# Output of a DFT surrogate for materials that may not exist

## monoclinic K2Sr3I8 (C2/m)
ML-r²SCAN+rVV10 results
ΔHf: -1.8 eV/atom

## NiAl(110) on NaCl(110)
ML-r²SCAN+rVV10 results
remark: this method failed a lab check
separation work: 0.4 J/m^2

## tetragonal Ta2ReB2 (P4/mbm), (110) facet
ML-DFT (r2SCAN) results
surface energy σ: 3.7 J/m^2

## a-Hf-Si-N (26 at.% Si and 16 at.% N, balance Hf, mass density 2.611 g cm⁻³)
ML-r²SCAN+rVV10 results
remark: a learned potential made the glass
modulus of elasticity: 176 GPa

## hexagonal FeO (P6_3mc), (10-10) facet
an ML model of the study of adsorption in HSE06+D4 (starting from r²SCAN's structures) results
ΔE_ads of O (HSE06-D4): 0.6 eV

## amorphous tin zinc zirconium tungsten oxide (Zn/(Sn+Zn+Zr+W) = 0.15, Zr/(Sn+Zn+Zr+W) = 0.12, W/(Sn+Zn+Zr+W) = 0.08)
ML-DFT (r2SCAN) results
remark: a learned potential made the glass
DC dielectric constant: 16

## interface of β-Al1.25In0.5Ga0.25O3 with β-Al1.5In0.5O3, (001) orientation, at the in-plane lattice constant of β-Al1.25Ga0.75O3
an ML model of a dielectric-dependent hybrid + spin-orbit coupling results
remark: this method failed a lab check
valence-band edge of β-Al1.25In0.5Ga0.25O3 above that of β-Al1.5In0.5O3: 0.2 eV

## ZrSiSe contact to single-layer BiOBr
ML-r²SCAN+rVV10 with HSE06 band edges results
remark: this method failed a lab check
electron injection barrier: 0.1 eV

## AgIn3As2Te2 (I-42m), Mg on Ag's site, in the growth that favours it most
ML-r²SCAN with HSE06 band edges results
remark: further charges may be stable
formation energy with the Fermi level at midgap: 0.0 eV

## cubic ordered Ge0.5Si0.5 (F-43m), Y_Si center, in the growth that favours it most
ML-r²SCAN with HSE06 band edges results
remark: further charges may be stable
formation energy with the Fermi level at midgap: 3.4 eV

## a-As-Se-Te (29 at.% Se and 8 at.% Te, balance As)
ML-r²SCAN+D3 results
remark: a learned potential made the glass
predicted bandgap without tail states: 1.4 eV

## MgSb2O6 (Pmn21)
ML-DFT (r2SCAN) results
optical permittivity ε_opt: 3.9